formula	theory	remark	W_sep [J/m^2]
Mo(110)/Y₂Si₂O₇(110) interface	ML-r2SCAN+rVV10	this method failed a lab check	1.32